ML estimates (not calculations).

With ML-r2SCAN, we obtain for a dilute O solute in Au (P63/mmc) a heat of solution from its element of 1.11 eV.
Calculations on a dilute Sb impurity in Ni (nickel) with ML-r2SCAN yield a heat of solution from its element of 0.03 eV.
Calculations on a dilute Pt solute in Ru (Fm-3m) with ML-r2SCAN yield a heat of solution from its element of 0.06 eV.
Calculations on a dilute Zn impurity in ω-hafnium with ML-r2SCAN yield a heat of solution from its element of 0.07 eV.
With ML-r2SCAN+rVV10, we obtain for a dilute Co impurity in C (carbon) (P6₃/mmc, no. 194) a heat of solution from its element of 5.32 eV.
Calculations on a dilute Sn impurity in Al (aluminum) with ML-r2SCAN yield a heat of solution from its element of 1.14 eV.
Calculations on a dilute Mn impurity in Ti (titanium) (P6₃/mmc, no. 194) with ML-r2SCAN yield a heat of solution from its element of 0.12 eV.
Calculations on a dilute Ti impurity in Sn (tin) (I4₁/amd, no. 141) with ML-r2SCAN yield a heat of solution from its element of 0.63 eV.
Calculations on a dilute Ba solute in Ir (Fm-3m) with ML-r2SCAN yield a heat of solution from its element of 5.51 eV.
With ML-r2SCAN, we obtain for a dilute Rh impurity in Ag (silver) a heat of solution from its element of 0.75 eV.